Cd2Si3Se7S in Cm by ML-r2SCAN meta-GGA -> electronic permittivity by r2SCAN 5.27
NbTi2Ba3O9 in P-3m1 by ML-r2SCAN+U -> plasma frequency 2.25 eV
silver-gallium-silicon-selenium glass (31 at.% Ag, 20 at.% Ga, 17 at.% Si and 32 at.% Se) by ML-r2SCAN+rVV10 (remark: a learned potential made the glass) -> Young's modulus 47.5 GPa
NiLa2PN in P21/m by ML-r2SCAN meta-GGA -> shear modulus 46.0 GPa
Sn3Te2Se in P-3m1, (01-13) face by ML-r2SCAN+rVV10 -> surface energy 0.36 J/m²
MgK2CsCl5 in Immm by ML-r2SCAN+rVV10 -> hole mass 3.00 m_e
BiOCl monolayer/NiTe2 by ML-r2SCAN+rVV10 -> unrelaxed work of separation 0.23 J/m²
ScTe2 in Cmcm by ML-r2SCAN+rVV10 -> plasma frequency 3.74 eV